Surrogate-model predictions

Formula  Method  Remark  Result
P-3m1 Mg3Sb2(0001) on C2/c ZrMo2O8(20-1)  ML-predicted r²SCAN+rVV10  -  work per unit area to separate the interface into two free surfaces 1.23 J m⁻²
P4/mmm MnPt(001) on Fm-3m CaSe(100)  ML-predicted r²SCAN+rVV10  this method failed a lab check: work of separation  work per unit area to separate the interface into two free surfaces 1.35 J m⁻²
SrGd2O4(001)/CaZn2P2(0001) interface  ML-predicted r²SCAN+rVV10  -  work per unit area to separate the interface into two free surfaces 0.74 J m⁻²
Cr2AlC(0001)/Mo3Ga(100) interface  ML-predicted r²SCAN+rVV10  -  work per unit area to separate the interface into two free surfaces 5.19 J m⁻²
NiAl(110)/CuAlTe2(110) interface  ML-predicted r²SCAN+rVV10  this method failed a lab check: work of separation  work per unit area to separate the interface into two free surfaces 1.12 J m⁻²
Sr(111) on a tetragonal zirconia-type ZrO2(101) substrate  ML-predicted r²SCAN+rVV10  this method failed a lab check: a work of adhesion's change between two substrates  reversible work per unit area to separate the interface into two free surfaces 0.94 J m⁻²
CuCl(100)/triclinic HfZrO4(001) [baddeleyite (001)] interface  ML-predicted r²SCAN+rVV10  -  work per unit area to separate the interface into two free surfaces 0.93 J m⁻²
hexagonal BN(0001)/Sr4P2O(110) interface  ML-predicted r²SCAN+rVV10  -  work per unit area to separate the interface into two free surfaces 0.32 J m⁻²
AuSn4(010)/FePt(101) interface  ML-predicted r²SCAN+rVV10  -  work per unit area to separate the interface into two free surfaces 2.48 J m⁻²
Ir(001) on a B-terminated ReB2(0001) substrate  ML-predicted r²SCAN+rVV10  this method has passed no lab check, and failed one on pairs that react  reversible work per unit area to separate the interface into two free surfaces 4.45 J m⁻²
P-31c Ti6O(10-10) on Cmcm ZrSi(001)  ML-predicted r²SCAN+rVV10  -  work per unit area to separate the interface into two free surfaces 3.47 J m⁻²
Cmcm YGe(111) on Fd-3m YIr2(110)  ML-predicted r²SCAN+rVV10  -  work per unit area to separate the interface into two free surfaces 3.24 J m⁻²